# ML estimates for materials that may not exist (not first-principles results)

MgIn2PtW4O11 (space group Fdd2), platinum vacancy defect by ML-DFT-HSE06 (remark: further charges may be stable) → acceptor level (0/−1) below Ec 0.94 eV